compound	space group	theory	electronic polarisability [Å³ per formula unit]
BaSiSe3	#15	ML-r²SCAN and r²SCAN+rVV10	22.2
MnTi2S3O12	#167	ML-HSE06	29.2
Sr2SbN3	Cmc21	ML-r2SCAN	15.1
ScMgON	#29	ML-HSE06	6.15
ZnCaAsF	#166	ML-HSE06	11.5
Hf2InBiO8	#3	ML-r2SCAN	20.7
GaTl2Ag3Se6	#5	ML-r²SCAN and r²SCAN+rVV10	59.7
Zn2NF	#33	ML-HSE06	5.96
NaAuF4	I4/mcm	ML-r2SCAN	6.64
AgNb8Mo3O32	#1	ML-r2SCAN	64.6
CaBa2Sb2	#5	ML-r²SCAN and r²SCAN+rVV10	34.9
Al5Bi3O12	#230	ML-HSE06	28.0
Ag5Cu5Al10Te12S8	#121	ML-HSE06	77
Gd3BiO7	P21	ML-HSE06	19.7
CaSe2	#140	ML-r²SCAN and r²SCAN+rVV10	12.0
K4Cu4OCl10	C2/c	ML-HSE06	42.1
CeNO4Cl	#62	ML-HSE06	11.9
double perovskite RuNdSr2O6	-	ML-HSE06	19.3
AlGaSe3	#36	ML-r²SCAN and r²SCAN+rVV10	18.4
Mg2SrSSb	#156	ML-r²SCAN and r²SCAN+rVV10	23.3
Ca3CdSn4F24	P-1	ML-PBEsol+U	30.4
AlO	#92	ML-r2SCAN	3.22
Ti2LaCaO6	#3	ML-r²SCAN+U and HSE06	17.6
MgSiO3	#148	ML-HSE06	4.04
InAgF4	#140	ML-r2SCAN	6.9
Ba5(PO4)3Cl	P63/m	ML-HSE06	33.0
BiMg2O2(AsO4)	P-421c	ML-HSE06	14.1
RhTbMg3O6	#167	ML-HSE06	14.7
Ga2MgSiN4	#121	ML-r2SCAN	11.7
C6H10F6N2Si	#11	ML-HSE06	16.4
BiAgO2	#44	ML-HSE06	9.4
IrSrTeO6	#149	ML-r²SCAN and HSE06	15.3